Surrogate-model predictions

tetragonal TiAl3(001)/cubic AlP(110) interface; estimated r²SCAN+rVV10 (remark: this method failed a lab check: work of separation); work of separation W_sep: 2.1 J/m^2
rhombohedral NaLuS2(10-14)/cubic NaCl(100) interface; estimated r²SCAN+rVV10; work of separation W_sep: 0.77 J/m^2
trigonal Ti2O(0001)/cubic Fe(110) interface; estimated r²SCAN+rVV10; work of separation W_sep: 5.51 J/m^2
delafossite PtCoO2(01-12)/tetragonal W2B(101) interface; estimated r²SCAN+rVV10; work of separation W_sep: 3.41 J/m^2